Estimates for ideal, clean interfaces

* film of Al(111) on Ta-terminated Ta₂AlC(0001): ML-predicted r2SCAN+rVV10 (remark: this method has passed no lab check, and failed one on pairs that react) ideal work of separation (W_sep) 4 J/m²
* KH(100) with a ZnIn₂Se₄(100) overlayer: ML-predicted r2SCAN+rVV10 separation work 0.2 J/m²
* TiSi₂(010) [Fddd] with a Li(110) overlayer: ML-predicted r2SCAN+rVV10 separation work 1.8 J/m²
* cubic C(111) with a KF(100) overlayer: ML-predicted r2SCAN+rVV10 separation work 0.3 J/m²